Surrogate-model predictions

Compound & Method & Remark & Work of separation [J/m^2] \\
\hline
ThNi₂(101̄0)/CoSi(100) junction & surrogate r²SCAN+rVV10 & - & 3.85 \\
Cmcm YGe3(001) on P63/mmc SrIn2P2(0001) & surrogate r²SCAN+rVV10 & this method failed a lab check: work of separation & 2 \\
HfB₂(101̄1)/LaRu₂(110) junction & surrogate r²SCAN+rVV10 & - & 4.3 \\
TaTe₂(201̄)/Dy(101̄1) junction & surrogate r²SCAN+rVV10 & - & 1.99 \\
Fm-3m Ni(111) on Fm-3m PbF2(111) & surrogate r²SCAN+rVV10 & this method failed a lab check: work of separation & 0.95 \\
Ta₂B(001)/NdScO₃(100) junction & surrogate r²SCAN+rVV10 & this method failed a lab check: work of separation & 2.27 \\
NdSe(100)/NbTe₄(100) junction & surrogate r²SCAN+rVV10 & - & 1.06 \\
LaSb(100)/TiSi₂(010) [Cmcm] junction & surrogate r²SCAN+rVV10 & - & 1.7 \\
Sn(101)/RuSb₂(110) junction & surrogate r²SCAN+rVV10 & this method failed a lab check: work of separation & 1.14 \\
BiSe₂(100)/In₄Se₃(010) junction & surrogate r²SCAN+rVV10 & - & 0.44 \\
TiB₂(0001)/IrSi(011) junction & surrogate r²SCAN+rVV10 & - & 5.02 \\
P63/mmc BN(0001) on R-3 BaSnF6(11-20) & surrogate r²SCAN+rVV10 & - & 0.33 \\
Ce(111) on Ga2O3(010) (β-gallia structure) & surrogate r²SCAN+rVV10 & this method failed a lab check: a work of adhesion's change between two substrates & 3.19 \\
Cu₃VS₄(110)/TiPtGe(110) junction & surrogate r²SCAN+rVV10 & - & 1.62 \\
YSi(001)/Co₂MnSi(110) junction & surrogate r²SCAN+rVV10 & - & 2.65 \\
Al(110)/OsSi(100) junction & surrogate r²SCAN+rVV10 & this method failed a lab check: work of separation & 3.47 \\
film of Ti(0001) on N-ended Ta₂N(112̄1) (ε-Fe2N structure) & surrogate r²SCAN+rVV10 & this method has passed no lab check, and failed one on pairs that react & 4.47 \\
TaTe₂(201̄)/Al(111) junction & surrogate r²SCAN+rVV10 & - & 0.62 \\
Tl(101̄0)/LaGa₂(0001) junction & surrogate r²SCAN+rVV10 & - & 1.61 \\
Co₂B(211)/YH₂(111) junction & surrogate r²SCAN+rVV10 & - & 2.55 \\
Ni(100)/hexagonal MoTe₂(0001) junction & surrogate r²SCAN+rVV10 & this method failed a lab check: work of separation & 1.69 \\
PtSi(100)/SrCN₂(011̄2) junction & surrogate r²SCAN+rVV10 & this method failed a lab check: work of separation & 0.91 \\
Pmmn RuB2(100) on Pn-3m SiC2N4(111) & surrogate r²SCAN+rVV10 & this method failed a lab check: work of separation & 1.47 \\
film of In(101) on PtSi(011) (MnP structure) & surrogate r²SCAN+rVV10 & this method has passed no lab check, and failed one on pairs that react & 1.61 \\